Approximate values: calculated results with some random noise added.

Modelling Y₂C(101̄4) deposited on Cu₃VS₄(100) (remark: this method failed a lab check: work of separation) with approximate r²SCAN+rVV10, one finds that the work of separation is about 1.15 J/m².
The approximate r²SCAN+rVV10 number for the work of separation of Pb(111) on ZrO2(101) (tetragonal zirconia structure) (remark: this method failed a lab check: a work of adhesion's change between two substrates) is about 0.75 J/m².
The work of separation for PrN(100) deposited on CaZnF₄(001), according to approximate r²SCAN+rVV10, is 1.50 J/m².
Within the approximate r²SCAN+rVV10 approximation, the work of separation for TbHg(111) deposited on cubic C(111) (remark: this method failed a lab check: work of separation) takes the value 2.6 J/m².
The approximate r²SCAN+rVV10 number for the work of separation of Nb(111) deposited on MnTe(0001) (remark: this method failed a lab check: work of separation) is 2.7 J/m².
The table lists the approximate r²SCAN+rVV10 work of separation for Pd₁₃Te₃(100) deposited on SrSe(100) (remark: this method failed a lab check: work of separation) as about 1.01 J/m².
When Mo₃B₂(100) deposited on AgCu₂PS₄(110) (remark: this method failed a lab check: work of separation) is treated with approximate r²SCAN+rVV10, the work of separation is about 2.56 J/m².
The work of separation obtained with approximate r²SCAN+rVV10 for Fm-3m YH2(111) on P63/mmc La(0001) is about 1.4 J/m².
Question: For trigonal La₂O₃(0001) deposited on Ag₃AsS₃(112̄0), what is the work of separation in approximate r²SCAN+rVV10? Answer: 0.9 J/m².
For Cr₃Si(111) deposited on CaGa₄O₇(100) (remark: this method failed a lab check: work of separation), the work of separation at the approximate r²SCAN+rVV10 level of theory is 2.23 J/m².
At the approximate r²SCAN+rVV10 level, the work of separation for the Pd(111)–andalusite-structured Al₂SiO₅(101) interface (remark: this method failed a lab check: a work of adhesion's change between two substrates) is 0.67 J/m².
In the case of Te(101̄0) deposited on tetragonal GeO₂(100), the work of separation from approximate r²SCAN+rVV10 is 0.5 J/m².
For reference, the approximate r²SCAN+rVV10 work of separation for β-Co(100) deposited on Cr₃C₂(001) is 5.40 J/m².
For Cr₂AlC(0001) deposited on Sb(0001), the work of separation expected from approximate r²SCAN+rVV10 is about 2.15 J/m².
